# Machine-learning estimates for real and hypothetical materials (not calculations)

Calculations on P27H24FeRh2 (P1, No. 1) with ML-r2SCAN+SOC yield an energy separation of the spin-split valence bands of 2.19 meV.

With ML-DFT (r2SCAN), we obtain for Mg6GaTe (P4/mmm, No. 123) a cell volume per atom of 22.5 Å3/atom.

With ML-hybrid DFT (HSE06), we obtain for Ra5HfTe9Se3O25 (Immm, No. 71) an estimated fundamental gap including spin–orbit effects of 3.22 eV.

Calculations on BaCdGaF7 (P2_1/c, No. 14) with ML-hybrid DFT (HSE06) yield a double refraction of 0.016.

With ML-r2SCAN shifted to the HSE06 gap, we obtain for Rb2CdH4 (I4/mmm, No. 139) an ideal solar conversion efficiency of a 0.5 micron thick PV cell without phonon-assisted absorption of 0.0 %.

With ML-DFT (r2SCAN), we obtain for ScZr3N (Pm-3m, No. 221) a density of states at the Fermi energy of 0.93 per eV per atom.

Calculations on CuMg2GaS4 (I-42m, No. 121) with ML-DFT (r2SCAN) yield a lattice contribution to the permittivity ε_latt of 2.40.

Calculations on Y2Pt2Al (P4/mbm, No. 127) with ML-DFT (r2SCAN) yield a v_F,rms of 4.91 ×10⁵ m/s.

With ML-r2SCAN+rVV10, we obtain for ordered KAlZn0.75Cd0.25P2 (Pmc2_1, No. 26) an effective hole mass for density of states calculations of 1.96 m0.

With ML-DFT (r2SCAN), we obtain for La5In2GeRuF5 (P4/nmm, No. 129) an inverse volume compressibility of 77 GPa.

Calculations on ScInGeRuW31 (P4/mmm, No. 123) with ML-DFT (r2SCAN) yield an absorption cross section per unit volume of a small sphere in water from 700 to 1350 nm of 3.66 μm²/μm³.

Calculations on the (110) surface of Cu2WO4 (Fddd) (from the bulk band edges) with ML-hybrid DFT (HSE06) yield a conduction band minimum below the vacuum level of 3.52 eV.